Estimates, from a fitted model

Columns: ML-estimated lattice constant a [Å]; ML-estimated Debye θ [kelvin]
K4Ir2Br10O (No. 139) is 9.68, 130
AgSn0.89Sb0.11Se2 (Fm-3m) is 5.915, 170
HoAl2Fe5 (No. 139) is 7.10, 400
PtF3 (R-3c) is 5.032, 200
Lu2H2Cu3O5 (No. 139) is 4.726, 300
B6Fe19Pr5 (P6/mmm) is 5.399, 390
Sm3Ti4AgO12 (No. 204) is 7.57, 500
Na4.66Eu1.34GaAs4 (P63mc) is 8.24, 230
ScPd2Al (No. 225) is 6.198, 280
HfGa2Te (No. 107) is 4.216, 260
LaAg2Sn2 (I4/mmm) is 4.578, 220
ZrSiPd3 (No. 221) is 6.59, 300
K2RbVCl6 (No. 225) is 10.43, 190
Sc0.31Lu0.69AuSn (No. 216) is 6.62, 260
Mg0.7Pd1.3 (No. 123) is 3.627, 290
Ca0.694La0.306Fe0.5Pd0.5As2 (No. 139) is 5.457, 260
V0.36Mo0.64N1.03 (No. 225) is 4.302, 680
Y4Ba4Zn3PtO15 (No. 186) is 10.81, 390
Li0.001Ag0.009Bi2Te3 (R-3m) is 4.370, 160
Mg4N6O19 (No. 143) is 6.65, 370
LaPd2O4 (No. 88) is 6.45, 370
TaNi2As (Fm-3m) is 6.72, 250
LuNd(AlO3)2 (No. 185) is 7.33, 550
TiBiRu (F-43m) is 6.148, 240
NaMn0.99As0.01Bi (No. 129) is 4.549, 180
In3Se4 (No. 227) is 9.59, 160
Lu3Sc2Co3O12 (Ia-3d) is 10.46, 470
Eu0.78Ca0.22Ni1.97As2 (I4/mmm) is 4.333, 250
KAl0.16Te1.84O6 (No. 227) is 11.26, 370
Cs2SnTe4Hg (No. 121) is 9.32, 110
Bi2Fe0.96Ho6Ru0.04 (No. 189) is 8.54, 190
K5V5FeCl6O13 (No. 129) is 7.74, 260